Estimates, from a fitted model

For each compound: ML-estimated highest optical phonon frequency [meV]; ML-estimated ΔH_f [eV per atom]
Zn$_{2}$Ho$_{2}$O$_{5}$ 82.1, -2.97
Ba$_{0.2}$Sr$_{0.8}$F$_{2}$ [Fm-3m] 39.5, -4.21
K$_{2}$TeC$_{2}$ [P-3m1] 184, -0.29
CaLa$_{2}$TiO$_{6}$ 87.9, -3.62
KCe$_{2}$Si$_{2}$As$_{4}$ 53.3, -0.90
Fe$_{2.51}$Ti$_{0.49}$O$_{4}$ 86.2, -1.96
FeAsS$_{3}$ 52.4, -0.36
SrLuMn$_{4}$O$_{7}$ 79.1, -2.56
Sn$_{2}$Sb$_{2}$Se$_{5}$ 25.1, -0.37
ScKCa$_{0.015}$Sr$_{0.015}$O$_{2}$ 69.7, -3.08
ordered Mg$_{0.5}$Zn$_{0.5}$SiP$_{2}$ 61.3, -0.48
Bi(HS)$_{3}$ 269, -0.21
LiAgMoO$_{4}$ 111, -1.74
V3Te2S6 54.2, -0.76
EuSi$_{2}$Ni$_{2}$ [I4/mmm] 43.9, -0.69
Cd$_{3}$MoN$_{4}$ 106, -0.05
KRhC$_{2}$ 231, 0.08
YB$_{3}$H$_{12}$ 333, -0.22
PdSnSe$_{3}$ 31.1, -0.41
Y$_{3}$InSi 35.3, -0.72
Ti$_{3}$Pd 36.9, -0.39
Ba$_{1.92}$Sr$_{0.08}$YNbO$_{6}$ 100, -3.43
AlFe$_{2}$Ag$_{2}$H$_{3}$O$_{7}$ 220, -1.50
Cs$_{2}$KMnN$_{6}$O$_{6}$ 214, -0.77